According to ML-HSE06 + SOC, the interface of GaSb with InP0.9375As0.0625, pseudomorphic on InAs(001) (remark: this method failed a lab check) has an electron barrier from the first layer into the second of -0.49 eV.
According to ML-HSE06 + SOC, the interface of Ga0.75In0.25As with In0.125Al0.5625Ga0.3125P, pseudomorphic on GaAs0.5625P0.4375(001) (remark: this method failed a lab check) has an electron barrier from the first layer into the second of 0.13 eV.
At the ML-HSE06 + SOC level, the interface of MgTe0.8125S0.1875 with Cd0.4375Hg0.5625Te, pseudomorphic on CdTe(110) (remark: this method failed a lab check) shows an electron barrier from the first layer into the second of -1.27 eV.
According to ML-HSE06 + SOC, the interface of Ga0.5In0.5As with In0.75Al0.25As0.25P0.75, pseudomorphic on InP(001) (remark: this method failed a lab check) has an electron barrier from the first layer into the second of 0.50 eV.
At the ML-HSE06 + SOC level, the interface of Ga0.75Al0.25As with Al0.5625In0.4375As, pseudomorphic on InAs(001) (remark: this method failed a lab check) shows an electron barrier from the first layer into the second of 0.29 eV.
According to ML-HSE06 + SOC, the interface of Si0.625Ge0.25Sn0.125 with Ge0.3125Si0.6875, pseudomorphic on Ge0.9Sn0.1(001) (remark: this method failed a lab check) has an electron barrier from the first layer into the second of -0.21 eV.
According to ML-HSE06 + SOC, InAs0.875Sb0.125/ZnSe0.3125Te0.6875 on InP(001) (remark: this method failed a lab check) has an electron barrier from the first layer into the second of 1.20 eV.
At the ML-HSE06 + SOC level, the interface of GaP0.1875As0.8125 with In0.3125Al0.6875As0.625P0.375, pseudomorphic on GaAs(001) (remark: this method failed a lab check) shows an electron barrier from the first layer into the second of 0.06 eV.
According to ML-HSE06 + SOC, the interface of Al0.3125In0.6875P with In0.5Al0.5As0.375P0.625, pseudomorphic on GaAs(001) (remark: this method failed a lab check) has an electron barrier from the first layer into the second of -0.04 eV.
According to ML-HSE06 + SOC, the interface of Ga0.5Al0.5As with Ga0.9375In0.0625P, pseudomorphic on Al0.3125Ga0.6875P(001) (remark: this method failed a lab check) has an electron barrier from the first layer into the second of 0.22 eV.
At the ML-HSE06 + SOC level, the interface of Ga0.4375In0.5625As with GaSb0.4375As0.5625, pseudomorphic on GaAs(001) (remark: this method failed a lab check) shows an electron barrier from the first layer into the second of 0.56 eV.
According to ML-HSE06 + SOC, the interface of Ge0.96875Si0.03125 with Ge0.53125Si0.46875, pseudomorphic on Si0.03Ge0.97(001) (remark: this method failed a lab check) has an electron barrier from the first layer into the second of -0.32 eV.